Surrogate-model predictions

Crystal & Method & Remark & Work of separation per unit area [J/m²] \\
\hline
tetragonal TiGa3(001) deposited on orthorhombic BaB2Se6(001) & ML-estimated r2SCAN+rVV10 & this method failed a lab check: work of separation & 1.7 \\
cubic GaP(110) deposited on loellingite FeAs2(010) & ML-estimated r2SCAN+rVV10 & - & 1.6 \\
I41md NbAs(001) on R32 Ni3Se2(11-20) & ML-estimated r2SCAN+rVV10 & - & 4.2 \\
tetragonal Hf5Te4(110) deposited on orthorhombic TiSi(110) & ML-estimated r2SCAN+rVV10 & - & 1.4 \\
trigonal PtSe2(0001) deposited on cubic BeS(100) & ML-estimated r2SCAN+rVV10 & this method failed a lab check: work of separation & 0.4 \\
Fm-3m Rh(100) on P63/mmc Nb4AlC3(0001) & ML-estimated r2SCAN+rVV10 & - & 6.2 \\
cubic SrMg(100) deposited on hexagonal Tb(10-10) & ML-estimated r2SCAN+rVV10 & - & 1.8 \\
orthorhombic NiFe2O4(100) [spinel (110)] deposited on perovskite LaLuO3(100) & ML-estimated r2SCAN+rVV10 & - & 2.9 \\
P4/mmm Ba2Nb5O9(001) on P63/mmc VP(10-10) & ML-estimated r2SCAN+rVV10 & - & 1.2 \\
rhombohedral RbTmO2(0001) deposited on rhombohedral InSe(0001) & ML-estimated r2SCAN+rVV10 & - & 0.3 \\
Pnma Ru2Si(100) on Pnma TiSi(001) & ML-estimated r2SCAN+rVV10 & - & 4.5 \\
hexagonal CuS(0001) deposited on orthorhombic BaTiO3(010) & ML-estimated r2SCAN+rVV10 & this method failed a lab check: work of separation & 0.7 \\
rhombohedral Ti5Al2C3(0001) deposited on monoclinic Ta2O5(100) & ML-estimated r2SCAN+rVV10 & this method failed a lab check: work of separation & 3.2 \\
hexagonal WC(10-11) deposited on orthorhombic LaOS(110) & ML-estimated r2SCAN+rVV10 & this method failed a lab check: work of separation & 2.4 \\
monoclinic SrBi2O4(100) deposited on cubic C(110) & ML-estimated r2SCAN+rVV10 & - & 0.6 \\
Fm-3m NaCl(100) on P21/m PbTi3O7(001) & ML-estimated r2SCAN+rVV10 & - & 0.4 \\